Machine-learning estimates, not calculations

| formula | functional | work of interfacial separation [J/m^2] |
|---|---|---|
| BaS(100) on NaRhO2(10-14) | surrogate r2SCAN+rVV10 | 0.77 |
| Ta5B6(010) on PdGa(100) | surrogate r2SCAN+rVV10 | 3.34 |
| P6/mmm NdGa2(0001) on Pm-3m TmTl(100) | surrogate r2SCAN+rVV10 | 2.62 |
| Pt2B(0001) on Au(111) | surrogate r2SCAN+rVV10 | 3.21 |